Estimates, from a fitted model

# ML-estimated Poisson coefficient; ML-estimated atomic volume Ω [Å³ per atom]
CeTiV = 0.33 21.1
Ti2Si2W3N3 = 0.26 11.78
Gd2CaTl2O7 = 0.31 14.06
TiTaCN = 0.23 10.33
Co0.8Ni0.2Sb3 = 0.24 22.9
AuGe = 0.37 18.70
CaGa2Bi6Se3O19 = 0.27 14.99
SmNi2PN = 0.26 12.85
Zr1.3Ni2Sn1.7 = 0.30 17.05
Cu2Ga0.04Ge0.96Se3 = 0.27 21.7
PrK3B2O6 = 0.31 15.14
Ag2S0.93Se0.07 = 0.42 19.29
La2TmNbS7 = 0.28 21.8
Ba0.92Ni4Sb4.41Sn7.59 = 0.28 22.9
TmFe6Sn6 = 0.25 16.97
Na0.99Li0.01I = 0.27 33.9
Y0.8Zr0.2 = 0.27 30.7
K0.95Rb0.05F = 0.27 19.53
Sc0.9Mn0.1CrO3 [No. 62] = 0.29 10.05
Rb2SeO3 = 0.29 21.0
FePt2 = 0.33 14.27
Zr2Ti3Si3N2 = 0.22 13.88
Zr0.9Sn0.1O2 = 0.31 11.56
Tl3Cr2I6Br3 = 0.28 34.0
Ce3SiC2 = 0.26 21.3
Zr0.5Hf0.5N0.91 = 0.25 11.94
B4Ni5 = 0.31 8.34
Sr2W3O11 = 0.29 14.01
Y0.84Er0.16Fe2 = 0.28 16.60
TiSb2CdNi2 [F-43m] = 0.29 18.45
W0.98Ni0.003Rh0.007Fe0.01 = 0.29 15.81
Fe11PtY = 0.29 13.59